Surrogate-model predictions

Compound, Theory, Remark, Work of separation [J/m²]
Ta4N5 (001) with an In (110) overlayer, ML-r2SCAN+rVV10, -, 1.28
P6/mmm LaGa2(0001) on Fm-3m TiN(100), ML-r2SCAN+rVV10, -, 1.6
BaO2 (001) with a KMgH3 (110) overlayer, ML-r2SCAN+rVV10, -, 0.47
Pm-3n Mo3Ge(110) on P63mc CdSe(11-20), ML-r2SCAN+rVV10, this method failed a lab check: work of separation, 2.25
ZrS3 (001) with a RuO2 (110) overlayer, ML-r2SCAN+rVV10, this method failed a lab check: work of separation, 0.31
InF3 (01-12) with a Zr3GeO8 (101) overlayer, ML-r2SCAN+rVV10, -, 1.35
Rh (111) bonded to orthorhombic perovskite-type LaInO3 (001), ML-r2SCAN+rVV10, this method failed a lab check: a work of adhesion's change between two substrates, 1.94
Ru (10-10) with a Mo3Te4 (11-20) overlayer, ML-r2SCAN+rVV10, -, 2.43
Mo3Te4 (10-11) with a LaNi2 (100) overlayer, ML-r2SCAN+rVV10, -, 2.07
SrNb4O6 (001) with a hexagonal NbN (10-10) overlayer, ML-r2SCAN+rVV10, -, 2.07
Cu (001) bonded to Ti-terminated 211 MAX-type Ti2AlC (0001), ML-r2SCAN+rVV10, "this method has passed no lab check, and failed one on pairs that react", 4.39
R-3m PtCoO2(0001) on I4/m Zr5Te4(110), ML-r2SCAN+rVV10, -, 3.47